Estimated by a model fitted to DFT

Formula & Theory & Remark & Result \\
\hline
CaP(101̄0) with a tetragonal MoO₂(101) overlayer & ML-r²SCAN+rVV10 & this method failed a lab check: work of separation & work of separation (WoS) 2.08 J/m2 \\
AlSb(110) with a Cu₂O(110) overlayer & ML-r²SCAN+rVV10 & - & work of separation (WoS) 1.59 J/m2 \\
Ir(111) on C-ended WC(0001) (tungsten carbide structure) & ML-r²SCAN+rVV10 & this method has passed no lab check, and failed one on pairs that react & interfacial cleavage energy 5.6 J/m2 \\
Pn-3m Cu2O(111) on P21/c SrBiO3(011) & ML-r²SCAN+rVV10 & - & work of separation (WoS) 1.32 J/m2 \\